Formula  Space group  Method  Average electron effective mass [m0]
HgGa₂SeS₃  P1, no. 1  ML-r2SCAN+rVV10  0.20
KNaLa₃TaO₁₃  P-1, no. 2  ML-DFT-r2SCAN  3
Pb₄Ti₂Sb₂O₁₃  P1, no. 1  ML-r2SCAN+rVV10  1.1
Rb₂GdMg₃ScZn₃O₁₀  Pbcn, no. 60  ML-r2SCAN+rVV10  0.5
C14H10N4O6  P21/c  ML-r2SCAN+rVV10  6
Sc₂VO₄  C2/m, no. 12  ML-r2SCAN+U  2.1
C₄H₈Cl₂SnO₂  C2/c, no. 15  ML-r2SCAN+rVV10  2.4
Ag₂CdF₄  I4₁/amd, no. 141  ML-DFT-r2SCAN  0.4
NiV(AsO₄)₂  P2₁/m, no. 11  ML-r2SCAN+U  9
BaMgTe₂  Cc, no. 9  ML-r2SCAN+rVV10  0.5
Rb₂MgPaSe₄  P2/m, no. 10  ML-r2SCAN+rVV10  6
CoO(CO₂)F  P4/nmm, no. 129  ML-r2SCAN+U+rVV10  13
HoUTiCrClO₉  Cm, no. 8  ML-r2SCAN+rVV10  13
Ra₂Fe₂GeO₇  P2₁, no. 4  ML-r2SCAN+U  29
Pb₂ZnSi₂O₇  C2, no. 5  ML-DFT-r2SCAN  0.7
CeSeCl  P4/nmm  ML-DFT-r2SCAN  1.0
TlGaTeO₆  P-31c, no. 163  ML-DFT-r2SCAN  0.20
Li₂YTaO₆  Pn-3, no. 201  ML-DFT-r2SCAN  2.0
C₁₅H₁₃N₃O₃  P-1, no. 2  ML-r2SCAN+rVV10  8
Tl3In(SCl4)4F4  P21  ML-r2SCAN+rVV10  5
Na₁₅MgP₃Se₁₂I₈  P-1, no. 2  ML-DFT-r2SCAN  1.4
Ba₃SrGa₄Al₂O₁₂Te  Cm, no. 8  ML-DFT-r2SCAN  0.4
Sr₂InAlTe₅  Cmc2₁, no. 36  ML-r2SCAN+rVV10  0.4
CaBi₂B₄O₈F₄  P-1, no. 2  ML-DFT-r2SCAN  1.9
AgCrP₂Se₆  C2, no. 5  ML-r2SCAN+rVV10  2.1
Na₃Lu(PO₄)₂  P-3, no. 147  ML-DFT-r2SCAN  0.5
Cs₇Pu₂Co₇F₄₇  Pm, no. 6  ML-r2SCAN+U  39
H15C3BrN9O3  P-1  ML-r2SCAN+rVV10  11
P₁₁H₉ClN₄OS₂  P-1, no. 2  ML-r2SCAN+rVV10  4
BaAg₆Te₄  Cm, no. 8  ML-r2SCAN+rVV10  0.18
K₂Pd₃S₄  Fddd, no. 70  ML-DFT-r2SCAN  1.2
RbLiNbZnSbCl₁₃  P-1, no. 2  ML-r2SCAN+rVV10  4